Estimates, from a fitted model

Columns: ML-estimated photoelectric threshold [eV]; ML-estimated modulus of rigidity [GPa]; ML-estimated volume per atom [Å³]
CuPbSeF is 5.12 22.8 18.57
Cs3Au2I9 is 6.17 5.5 43.2
Ge1.01Te0.9S0.1 is 4.88 19.9 26.7
ZrS0.7Se1.3 is 6.42 24.6 24.2
NiSnSe3 is 5.78 20.4 22.4
TiH8Cs2F5 is 6.59 7.2 14.05
SnH5CN2Cl3 is 6.83 6.0 15.35
PTe (space group P63/mmc, #194) is 5.01 19.8 24.8
PbBr1.99H0.01 is 7.34 7.2 30.3
Ho2Se3 (holmium sesquiselenide) is 5.93 29.1 27.1
RhCuSnS4 is 5.69 36.3 18.54
Ta2BeN4 is 5.51 131 10.41
ordered CaS0.2Te0.8 is 5.29 28.2 30.1
Bi2SnIn2MnO9 is 5.95 53 13.55
Ca1.78Sn0.22P2 is 3.83 35.0 23.4
In2Al3Cs9N8 is 2.10 13.9 24.0
CsH3Br4 is 7.56 4.09 28.5
CN0.99S0.01 is 5.84 271 6.58
KCdAg3C6N6 is 7.20 7.2 20.2
Rb2CsP is 1.70 6.3 38.2
InPrBr6 is 7.75 10.0 30.9
HgHC3S3N3 is 6.77 6.1 17.48
SnCl5CI3N2 is 6.86 4.55 30.9